Estimated by a model fitted to DFT

rhombohedral GeSb2Te4(0001) on a hexagonal Si3N4(10-10) substrate was studied in surrogate r²SCAN+rVV10, where its work of separation equals 0.74 J/m².
Within surrogate r²SCAN+rVV10, hexagonal Zn(0001) on a rhombohedral NaTmS2(10-14) substrate (remark: this method failed a lab check: work of separation) is found to have a work of separation of 0.77 J/m².
Bi(0001) on CuAl2-type W2B(101) was studied in surrogate r²SCAN+rVV10 (remark: this method has passed no lab check, and failed one on pairs that react), where its work of separation equals 1.88 J/m².
trigonal PtSe2(0001) on a trigonal CaZn2As2(10-11) substrate was studied in surrogate r²SCAN+rVV10 (remark: this method failed a lab check: work of separation), where its work of separation equals 0.44 J/m².
rock-salt TbTe(100) on a trigonal MgBe2N2(10-11) substrate was studied in surrogate r²SCAN+rVV10 (remark: this method failed a lab check: work of separation), where its work of separation equals 0.44 J/m².
orthorhombic RuP2(010) on a SiO2(101) [P41212] substrate was studied in surrogate r²SCAN+rVV10, where its work of separation equals 1.69 J/m².
Im-3m Li(111) on P63/mmc V2AlC(0001) was studied in surrogate r²SCAN+rVV10, where its work of separation equals 2.27 J/m².
Fm-3m VN(100) on P63mc InN(11-20) was studied in surrogate r²SCAN+rVV10 (remark: this method failed a lab check: work of separation), where its work of separation equals 1.61 J/m².
Within surrogate r²SCAN+rVV10, P63/m Nb3Se4(10-10) on I-42d AgAlS2(101) (remark: this method failed a lab check: work of separation) is found to have a work of separation of 0.92 J/m².
Within surrogate r²SCAN+rVV10, cubic LiZn(111) on a trigonal SiTe2(01-11) substrate is found to have a work of separation of 1.28 J/m².
RuAl(110) on rock salt-type KCl(110) was studied in surrogate r²SCAN+rVV10 (remark: this method failed a lab check: a work of adhesion's change between two substrates), where its work of separation equals 0.48 J/m².
orthorhombic GdAlO3(100) on a tetragonal Na3PaF8(110) substrate was studied in surrogate r²SCAN+rVV10, where its work of separation equals 0.95 J/m².
Within surrogate r²SCAN+rVV10, α-Pt2Si(101) on a trigonal CaCd2Sb2(0001) substrate (remark: this method failed a lab check: work of separation) is found to have a work of separation of 1.51 J/m².
Within surrogate r²SCAN+rVV10, Ni(001) on Mg-ended aluminium diboride-type MgB2(0001) (remark: this method has passed no lab check, and failed one on pairs that react) is found to have a work of separation of 3.54 J/m².
CuZn(110) on B-ended rhombohedral MoB2-type MoB2(0001) was studied in surrogate r²SCAN+rVV10 (remark: this method has passed no lab check, and failed one on pairs that react), where its work of separation equals 2.86 J/m².
trigonal Sb2Te(0001) on a TaN(11-20) [P-6m2] substrate was studied in surrogate r²SCAN+rVV10, where its work of separation equals 1.82 J/m².
TiSi2(010) [Cmcm] on a cubic TmMg(100) substrate was studied in surrogate r²SCAN+rVV10, where its work of separation equals 3.26 J/m².
Within surrogate r²SCAN+rVV10, orthorhombic Ag2GeS3(110) on a hexagonal MoTe2(0001) substrate is found to have a work of separation of 0.3 J/m².
Imm2 Cu2GeTe3(101) on P-3m1 CaO2H2(0001) was studied in surrogate r²SCAN+rVV10 (remark: this method failed a lab check: work of separation), where its work of separation equals 0.3 J/m².
Within surrogate r²SCAN+rVV10, fcc Au(100) on a cubic AlP(110) substrate (remark: this method failed a lab check: work of separation) is found to have a work of separation of 1.59 J/m².
Within surrogate r²SCAN+rVV10, orthorhombic RuGa2(010) on a trigonal Ge2Sb2Te5(0001) substrate is found to have a work of separation of 0.99 J/m².
Within surrogate r²SCAN+rVV10, I4/m Ti5Se4(100) on F-43m BeS(100) (remark: this method failed a lab check: work of separation) is found to have a work of separation of 0.83 J/m².
Pnma LaInO3(001) on Pm-3m SrZrO3(110) was studied in surrogate r²SCAN+rVV10, where its work of separation equals 2.98 J/m².
hexagonal MgB2(10-11) on an orthorhombic AuSn4(010) substrate was studied in surrogate r²SCAN+rVV10, where its work of separation equals 1.36 J/m².